# Output of a DFT surrogate for possibly hypothetical materials

Cu6SrO8 in Fm-3m, #225
functional: ML-r2SCAN+U
formation energy: -1.03 eV per atom

film of MgB4(100) on GeAsSe(001)
functional: ML-r2SCAN+rVV10 with HSE06 band edges
valence offset (film less substrate): 2.34 eV

VB12 in Fm-3m
functional: ML-r²SCAN
remark: without LO-TO splitting
highest zone-center phonon frequency: 1160 cm⁻¹

Tl3Y on top of a-Al2O3
functional: ML-r²SCAN
remark: a learned potential made the glass; this method failed a lab check
effective work function: 3.60 eV

Mo, dilute-limit Ni incorporation
functional: ML-r²SCAN
heat of solution from its element: 0.87 eV

Zn(0001) on MoB2(01−12) (rhombohedral MoB2 structure)
functional: ML-r2SCAN+rVV10
remark: this method failed a lab check
work of separation: 2.52 J/m²

film of VCoSi on 3C-SiC(100)
functional: ML-r2SCAN with HSE06 band edges
remark: this method failed a lab check
electron barrier: 0.40 eV

O in Au at 600 K
functional: ML-r²SCAN
free energy of segregation to grain boundaries: -0.37 eV

Ca4Te3S in P2/c
functional: ML-r2SCAN and r2SCAN+rVV10
static dielectric constant: 12.1

InCu4 in I4/m, #87, (100) facet
functional: ML-r²SCAN
work function: 4.34 eV

film of Ba2OTe(001) on Ba2ZnN2(101), lattice match 2
functional: ML-r2SCAN+rVV10 with HSE06 band edges
valence offset (film less substrate): -0.94 eV

ClHf4N5 in R-3m, #166
functional: ML-r²SCAN
formation energy: -1.85 eV per atom

GaLa3Ge in Pmmn, #59
functional: ML-r²SCAN
formation energy: -0.69 eV per atom

WAlScO6 in P-31c, #163
functional: ML-r²SCAN
mean electron effective mass: 1.76 electron masses

K3SbTe4 in Pmn21
functional: ML-r2SCAN+rVV10
estimated band gap: 0.96 eV

Pm-3m SrZrO3(110) on Imm2 SrSi6N8(010), fit 2
functional: ML-r2SCAN+rVV10 with HSE06 band edges
valence offset (film less substrate): -1.63 eV

InCa5AsP8 in C2/m, #12
functional: ML-r2SCAN+rVV10
formation energy: -0.93 eV per atom

Cd2CsCl5 in Cmcm, #63
functional: ML-HSE06
estimated band gap: 4.21 eV

AlGaSe2 in I4/mcm, #140, (112) facet
functional: ML-r2SCAN+rVV10
ionization potential: 5.25 eV

FeCr2Sb3P6O24 in P2_1/m, #11
functional: ML-HSE06
electronic permittivity: 3.34

KTaO3–PbHfxTi1−xO3 (x = 0.25) heterointerface (substrate: KTaO3(001))
functional: an ML model of a dielectric-dependent hybrid + spin-orbit coupling
remark: this method failed a lab check
electron barrier from the first layer into the second: -0.21 eV

NiAl(110) on CaMoO4(001) (scheelite structure)
functional: ML-r2SCAN+rVV10 with HSE06 band edges
electron barrier: 0.53 eV

Ag4Hf4S9O3 in P2_1/c, #14
functional: ML-r2SCAN and HSE06
electronic permittivity: 7.30

Mg4Y2Ca in P1, #1
functional: ML-PBEsol + spin-orbit coupling
resistivity at 300 K: 60 μΩ cm